Approximate values: calculated results with some random noise added.

Within approximate HSE06 + SOC, the valence band offset ΔEv (positive if lower in the second layer) for the junction between CdS0.1875Se0.8125 and Hg0.125Cd0.875Se, (001) orientation, at the in-plane lattice constant of ZnTe comes to 0.0 eV.
Evaluating the energy of vacancy formation for diffusion of the Pt_Nb-V_Nb complex in cubic niobium (Im-3m, cubic, bcc) with approximate DFT (r2SCAN) gives about 2.5 eV.
Our approximate r2SCAN+rVV10 with HSE06 band edges estimate of the conduction band offset ΔEc (positive if lower in the bottom layer) for monolayer ZrS2 stacked on monolayer MoTe2 (remark: unreliable, as it has next to no gap) is -1.01 eV.
Here the migration barrier for 3D diffusion for As diffusing interstitially in rhombohedral lithium tantalate (R3c, rhombohedral, rhombohedral, q=+3) is given by approximate DFT (r2SCAN) as 3.16 eV.
For a system consisting of diffusion of the Ga_Ru-V_Ru complex in hexagonal ruthenium (P63/mmc, hexagonal, hcp), the approximate DFT (r2SCAN) energy of vacancy formation is 2.4 eV.
For Bi-doped Au at 750 K, the approximate DFT (r2SCAN) ΔG_seg at grain boundaries is about -0.4 eV.
For In in place of Ge or Si at the interface of Si0.75Ge0.25 on Si(001) (1.69×10¹⁴ per cm²) (remark: the alloy is an ordered stand-in), the interface segregation energy E_seg with respect to bulk Si expected from approximate DFT (r2SCAN) is about -0.20 eV.
In approximate hybrid DFT (HSE06), the (−/0) thermodynamic transition level below the conduction band edge associated with the complex formed by a substitutional Si impurity at the Hf site and a vacancy on the O sublattice in baddeleyite-type hafnia is 1.22 eV.
In the approximate hybrid DFT (HSE06) description of diffusion of the F_O-V_O complex in tetragonal hafnium silicate (I41/amd, tetragonal, zircon-type, q=+1), the peak energy of the highest guest-atom jump is about 4.0 eV.
Property: pairing energy (isolated defects minus complex) for neutral pair from neutral constituents; system: the complex formed by a substitutional Cl impurity at the O site and a substitutional Mg impurity at the Cu site in cuprite (copper(I) oxide) (remark: Cl_O–Mg_Cu(0) can rearrange into a lower defect; Cl_O–Mg_Cu can rearrange into a lower defect); approximate hybrid DFT (HSE06) value: about 1.62 eV.
